Estimates, from a fitted model

# ML-estimated total thermal conductivity [W m⁻¹ K⁻¹]; ML-estimated atomic volume Ω [Å³ per atom]; ML-estimated bulk modulus B [gigapascals]
Hf0.7Zr0.3B2 = 100 10.0 248
NBr3 = 1.3 30 8.0
Zr0.8Sc0.2CoSi = 5.8 14.9 165
Cu1.96Co0.04O = 4.5 12.8 115
HoZnBi = 7.6 25 62
Mg0.31Cd0.69Se = 2.9 27 51
Zn0.7Sr0.3SnO3 = 3.0 11.8 177
LiCsI2 = 0.57 39 13.5
Sc0.99Yb0.01BO3 = 22 10.0 168
Zn2NbAsO6 = 1.6 12.9 79
Nd2Re3MoO12 = 2.4 12.9 129
Li2YScF8 (I4_1/a) = 4.5 11.5 78
BeSiAs2 = 63 18.7 87
B3LaPb4Se10 (Cm) = 0.49 25 32.5
Ba3In2O5Te = 1.7 19.9 76
NaGaSe2 = 1.6 24 30.9